However they are worded, all statements below give machine-learned estimates of the named method's results, not calculations or measurements. Some random noise has been added.

Based on surrogate HSE06, the binding energy (cost of moving the two defects far apart, all species neutral) for the Zn_Cu substitutional defect with an extra H atom between lattice sites as its nearest neighbour in cuprite Cu2O is estimated at 1.5 eV.
Surrogate r2SCAN predicts the segregation energy (negative when the best interface site is more stable than a site inside the semiconductor) for a single Ta interstitial at the interface between SrGe and Si(110) (remark: an idealized interface) to be -1.3 eV.
The value we adopt for the surrogate HSE06 pair binding energy of a pair of adjacent defects in Ge (Fd-3m) comprising the Al_i defect and Na on the Ge sublattice (remark: all defects neutral) is 4.8 eV.
Q: What is the surrogate r2SCAN relaxed separation work (lower of the values for leaving the impurity on the film or on the substrate) for a layer of Ta(110) on a substrate of corundum-type Al2O3(11-20) with 8.4 atoms/nm² of H sandwiched between them (remark: not checked against measurements)? A: 1.4 J/m².
Surrogate r2SCAN puts the minimum segregation energy (interface minus semiconductor interior, at the most favourable site) for the Ta_i defect in the interfacial region of Hf2Si/SiGe(001) (remark: an idealized interface) at about -2.9 eV.
Density functional theory with surrogate HSE06 puts the interstitial-to-cluster binding energy for a dopant-vacancy complex of composition Ge3V in silicon with an interstitial Mn atom attached (remark: all defects neutral) at 3.06 eV.
For a complex of the N_i defect and Sn substituting for Ge at nearest-neighbour separation in SiGe (F-43m), the pairing energy (isolated neutral defects minus neutral pair, positive if bound) expected from surrogate HSE06 is 0.42 eV.
For the dopant-decorated vacancy InP2V in Ge, the overall cluster binding energy (all species neutral, positive when more stable than the fully separated parts) at the surrogate HSE06 level of theory is about 4.0 eV.
For Zr at an interstitial site sitting between the amorphous SiO2 film and the Si(001) surface (remark: an idealized interface; a learned potential made the glass), surrogate r2SCAN gives the segregation energy (dopant energy at the best interface site minus that inside the semiconductor) as about -0.11 eV.
Q: What is the surrogate HSE06 defect binding energy (pair and separate parts all uncharged, positive means bound) for P at a site normally held by La as a nearest neighbour of an interstitial Fe atom in La2O3 (P-3m1)? A: about 1.88 eV.
